Surrogate-model predictions

estimated r2SCAN+rVV10 predicts that BaTe(100)/RuGe(100) has a work of separation W_sep of 1.5 J m-2.
estimated r2SCAN+rVV10 predicts that Pr(0001)/tetragonal MoO2(001) has a work of separation W_sep of 3 J m-2.
estimated r2SCAN+rVV10 predicts that C2/c ZnSiO3(110) on P21/m HfSe3(001) has a work of separation W_sep of 0.3 J m-2.
estimated r2SCAN+rVV10 predicts that Ta(110)/NiAl(110) has a work of separation W_sep of 4.3 J m-2.
estimated r2SCAN+rVV10 predicts that Ta2B(101)/ScVO4(101) (remark: this method failed a lab check: work of separation) has a work of separation W_sep of 2.6 J m-2.
estimated r2SCAN+rVV10 gives ThN(100)/InS(100) (remark: this method failed a lab check: work of separation) a work of separation W_sep of 1.8 J m-2.
estimated r2SCAN+rVV10 gives Nb3Sn(110)/Cu2SnS3(010) (remark: this method failed a lab check: work of separation) a work of separation W_sep of 3.9 J m-2.
estimated r2SCAN+rVV10 gives HfSi(001)/RbCl(100) (remark: this method failed a lab check: work of separation) a work of separation W_sep of 0.5 J m-2.
estimated r2SCAN+rVV10 gives ZrSi2(010)/YPd3(100) a work of separation W_sep of 4.3 J m-2.
estimated r2SCAN+rVV10 predicts that BaGeF6(01-12)/Sr4As2O(001) has a work of separation W_sep of 0.7 J m-2.
estimated r2SCAN+rVV10 gives Ta2Ni(110)/InP(111)A (remark: this method failed a lab check: work of separation) a work of separation W_sep of 3.3 J m-2.
estimated r2SCAN+rVV10 gives TbMg(111)/HfS2(0001) (remark: this method failed a lab check: work of separation) a work of separation W_sep of 1.9 J m-2.
estimated r2SCAN+rVV10 gives P63/mmc V2AlC(0001) on Fm-3m LaBi(100) a work of separation W_sep of 2.3 J m-2.
estimated r2SCAN+rVV10 gives Bi(0001) on LaGaO3(010) (orthorhombic perovskite structure) (remark: this method failed a lab check: a work of adhesion's change between two substrates) a work of separation W_sep of 1 J m-2.
estimated r2SCAN+rVV10 predicts that NiGe(011)/LaS(100) has a work of separation W_sep of 1.7 J m-2.
estimated r2SCAN+rVV10 predicts that Ta2Si(101)/Th(111) has a work of separation W_sep of 3.2 J m-2.